Task: estimate the ML-r²SCAN result for Zr2LuRa3O9 (P-3m1, #164).
Answer: highest plasma frequency 1.34 eV

Q: What does ML-r²SCAN give for Ga5Ru6Se (Immm, #71)?
A: The highest plasma frequency is 5.46 eV.

Q: What does ML-r²SCAN give for Au2RuPdSn2La8 (P63/mmc, #194)?
A: The highest plasma frequency is 2.03 eV.

Task: estimate the ML-r²SCAN result for SbNbPd4 (Pmmm, #47).
Answer: highest plasma frequency 6.27 eV

Task: estimate the ML-r²SCAN result for Ta2Si3Ru (Cmmm, #65).
Answer: highest plasma frequency 4.07 eV

Q: What does ML-r²SCAN give for FeMoBaP2 (I-4m2, #119)?
A: The highest plasma frequency is 2.71 eV.

Q: What does ML-r²SCAN give for CdAu2IrSc4 (R-3m, #166)?
A: The highest plasma frequency is 4.39 eV.

Task: estimate the ML-r²SCAN result for CaPd4Zr (Cmmm, #65).
Answer: highest plasma frequency 4.43 eV

Task: estimate the ML-r²SCAN result for Mn3Au5Ba (Cmcm, #63).
Answer: highest plasma frequency 3.36 eV

Task: estimate the ML-r²SCAN result for PtCaBa (P4/nmm, #129).
Answer: highest plasma frequency 2.37 eV

Q: What does ML-r²SCAN give for RhTeSb4 (P21/c, #14)?
A: The highest plasma frequency is 3.24 eV.

Q: What does ML-r²SCAN give for PtIr2Ca2 (Immm, #71)?
A: The highest plasma frequency is 7.08 eV.

Q: What does ML-r²SCAN give for Ag8YCa3 (R3m, #160)?
A: The highest plasma frequency is 4.09 eV.

Task: estimate the ML-r²SCAN result for HfSc3As4 (R-3m, #166).
Answer: highest plasma frequency 3.94 eV

Task: estimate the ML-r²SCAN result for TiGa3SnRu5Se2 (P3m1).
Answer: highest plasma frequency 3.36 eV

Q: What does ML-r²SCAN give for In2Y3Sr (Pmc21, #26)?
A: The highest plasma frequency is 1.73 eV.

Q: What does ML-r²SCAN give for Co2NdSi8 (Pbam, #55)?
A: The highest plasma frequency is 3.14 eV.

Task: estimate the ML-r²SCAN result for In3ZrLa12 (P4/mmm, #123).
Answer: highest plasma frequency 2.51 eV

Task: estimate the ML-r²SCAN+U result for NiCrSbO6 (P42nm).
Answer: highest plasma frequency 0.36 eV

Task: estimate the ML-r²SCAN result for Ce3Cu2Pt (P6/mmm, #191).
Answer: highest plasma frequency 3.00 eV

Q: What does ML-r²SCAN+rVV10 give for InEuP (Pnma, #62)?
A: The highest plasma frequency is 1.62 eV.

Task: estimate the ML-r²SCAN result for SnGa3Ni4La2 (P-4m2, #115).
Answer: highest plasma frequency 4.42 eV

Q: What does ML-r²SCAN give for SnGa3Mn4Ba2 (P-4m2, #115)?
A: The highest plasma frequency is 2.70 eV.

Q: What does ML-r²SCAN give for VNi2Ag6 (C2/m)?
A: The highest plasma frequency is 3.69 eV.

Q: What does ML-r²SCAN+rVV10 give for RhMgZr2 (R3m, #160)?
A: The highest plasma frequency is 3.13 eV.

Q: What does ML-r²SCAN give for ZnMo2RhSc4 (R-3m, #166)?
A: The highest plasma frequency is 3.87 eV.

Q: What does ML-r²SCAN give for ZnHf3Co2 (P63/mmc, #194)?
A: The highest plasma frequency is 2.81 eV.

Q: What does ML-r²SCAN give for GaCaSr2Ba (P4/mmm, #123)?
A: The highest plasma frequency is 2.19 eV.

Q: What does ML-r²SCAN give for Zn17ZrMg (R3m, #160)?
A: The highest plasma frequency is 4.05 eV.

Task: estimate the ML-r²SCAN result for Al4PtCa2Si2 (I4/mmm, #139).
Answer: highest plasma frequency 2.99 eV

Task: estimate the ML-r²SCAN result for GaTi4Ag8 (Pmm2, #25).
Answer: highest plasma frequency 3.25 eV

Q: What does ML-r²SCAN give for MnMgSi (Amm2, #38)?
A: The highest plasma frequency is 2.45 eV.